Surrogate-model predictions

* Fm-3m NiSi2(110) on Fm-3m Rh(100): ML-estimated r2SCAN+rVV10 W_sep 4.7 J m⁻²
* NiS(11-20) (R3m)/MgO2H2(0001) (P-3m1) interface: ML-estimated r2SCAN+rVV10 (remark: this method failed a lab check: work of separation) W_sep 0.4 J m⁻²
* Y3Ge5(011) (Fdd2)/BaTiO3(100) (Amm2) interface: ML-estimated r2SCAN+rVV10 (remark: this method failed a lab check: work of separation) W_sep 2 J m⁻²
* Pb(111)/rutile-structured IrO2(110) stack: ML-estimated r2SCAN+rVV10 (remark: this method has passed no lab check, and failed one on pairs that react) W_sep 1.8 J m⁻²
* ZrS(001) (P4/nmm)/Ti5Al2C3(0001) (R-3m) interface: ML-estimated r2SCAN+rVV10 W_sep 3 J m⁻²
* P63/mmc Mg(0001) on P4/mmm CoPt(100): ML-estimated r2SCAN+rVV10 W_sep 3.6 J m⁻²
* Rh(001)/fluorite-structured CeO2(111) stack: ML-estimated r2SCAN+rVV10 (remark: this method failed a lab check: a work of adhesion's change between two substrates) W_sep 1.9 J m⁻²
* CoPt(100) (P4/mmm)/CaPtF6(01-12) (R-3) interface: ML-estimated r2SCAN+rVV10 (remark: this method failed a lab check: work of separation) W_sep 1.5 J m⁻²